Crystal, Symmetry, Functional, "n (E ∥ c, λ = 589 nm)"
In2PtSe5, I-4m2, ML-r²SCAN+rVV10 shifted to the HSE06 gap, 3.78
Pr2SiO4Se, Pbcm, ML-r²SCAN shifted to the HSE06 gap, 2.26